Values estimated by a neural network for known or invented materials:

Task: estimate the ML-r2SCAN meta-GGA result for Na2CdTeS (P3m1, #156).
Answer: mean lattice thermal conductivity with one isotope of each element at 300 K by the Boltzmann equation in r2SCAN 1.11 W/(m K)

Q: What does ML-r2SCAN meta-GGA give for the Ca_Nb + Nb_Ca antisite pair in Ca3Nb4O12Cl2 (C2/c, #15) (charge: 0)?
A: The energy to exchange two nearby atoms is 2.87 eV.